Machine-learning estimates, not calculations

BeO, +2 state of interstitial W atoms, wurtzite by ML-estimated r2SCAN => migration energy 1.81 eV
monoclinic ZrO2, interstitial Cl atom adjacent to the Y-on-Zr substitution by ML-predicted HSE06 => binding energy (positive if they attract) (between neutral defects) 2.48 eV
β-Ga2O3 (space group C2/m), complex of a single Sr atom replacing Ga and an extra O atom between lattice sites at nearest-neighbour separation by ML-predicted HSE06 => Fermi-level-dependent binding energy at mid-gap 0.48 eV
monoclinic HfO2, complex of an extra, interstitial N atom and an extra, interstitial N atom by ML-HSE06 => binding energy of the 0 complex 1.87 eV
zinc-blende ZnSe, diffusing C interstitials, q = 0 by estimated r2SCAN => migration barrier 1.03 eV
C (space group Fd-3m), extra, interstitial C atom next to a Cu interstitial by surrogate HSE06 => binding energy (positive if they attract) (Fermi level at the valence band's top) 1.11 eV
bixbyite In2O3, diffusing N interstitials in the -1 charge state by estimated r2SCAN => energy barrier for diffusion (excluding formation) 1.73 eV
germanium, diffusing Hf interstitials in charge state +4 by surrogate r2SCAN => kinetic barrier to long-range diffusion 1.57 eV
A-type La2O3, nearest-neighbor pair of a Fe atom at an interstitial site and S replacing an O atom by ML-predicted HSE06 (remark: shallow levels aren't counted) => +1/0 charge-state transition energy above the VBM 3.42 eV
4H-SiC (space group P63mc), nearest-neighbor pair of an extra, interstitial Li atom and P at a C site by surrogate HSE06 => binding energy (positive if they attract) (Fermi level at the valence band's top) -0.28 eV
zinc-blende InP, Nb_In substitutional defect adjacent to substitutional Nb on the In site by ML-predicted HSE06 => binding energy with the Fermi level at the conduction band's bottom 0.33 eV
orthorhombic Si2N2O, complex of a C_N substitution and lithium replacing a silicon atom by estimated HSE06 => complex binding energy for total charge -3 -0.59 eV
wurtzite ZnO, C substituting for O beside a C atom occupying an O site by ML-HSE06 => binding energy for E_F pinned at the valence band's top 1.13 eV
wurtzite GaN, C on Ga's site next to interstitial Mn by ML-HSE06 => binding energy (positive if they attract) (Fermi level at the conduction band's bottom) 2.05 eV
alpha-quartz SiO2 (space group P3221), 1NN complex of the Li interstitial with Ca on the Si sublattice by surrogate HSE06 (remark: shallow levels aren't counted) => thermodynamic +1/0 level above the valence band 1.46 eV
rutile SnO2, Ca on Sn's site next to Li on Sn's site by surrogate HSE06 (remark: shallow levels aren't counted) => CBM-referenced depth of ε(0/-1) 1.7 eV
HfSiO4 (space group I41/amd), complex of a Sn_Si substitution and Zn substituting for Si by surrogate HSE06 => equilibrium binding energy at mid-gap 0.02 eV
fluorite CaF2, +3 state of interstitial As by ML-HSE06 => rate-limiting migration barrier 1.92 eV
rutile GeO2, nearest-neighbor pair of a Sb atom occupying a Ge site and substitutional La on the Ge sublattice by ML-predicted HSE06 (remark: shallow levels aren't counted) => E(+2/+1) − E_VBM 0.18 eV
zinc-blende GaAs, Hf on Ga's site next to Zn on Ga's site by estimated HSE06 => Fermi-level-dependent binding energy at mid-gap 0.32 eV
InGaZnO4 (space group P2/m), B_In-Sn_Ga pair, an ordered alloy by ML-HSE06 => binding energy for all-neutral constituents 0.24 eV
cubic BN, Ba_B-V_B complex by estimated HSE06 (remark: shallow levels aren't counted) => ε(0/-1) referenced to the valence band edge 2.33 eV
zinc-blende BAs, interstitially diffusing Ti in charge state +2 by surrogate HSE06 => migration barrier 2.7 eV
litharge-type SnO, nearest-neighbour pair of one Ag atom in place of a host Sn atom and the Zn_Sn substitutional defect by surrogate HSE06 => binding energy (positive if they attract) (Fermi level at the conduction band's bottom) -0.14 eV